Estimates, from a fitted model

compound | ML-estimated fundamental gap [electronvolts]
Y<sub>3</sub>Hf<sub>6</sub>N<sub>11</sub>, 1.66
SbTeH, 0.96
PbBi<sub>0.83</sub>Sb<sub>1.17</sub>Te<sub>4</sub>, 0.20
Ag<sub>0.6</sub>Na<sub>0.4</sub>Br, 3.17
Cs<sub>6</sub>HgTe<sub>4</sub>, 2.12
Tl<sub>6</sub>Co(WO<sub>5</sub>)<sub>2</sub>, 2.23
Ba2KIO6, 3.63
In<sub>1.8</sub>Ga<sub>0.2</sub>HgSe<sub>4</sub>, 1.44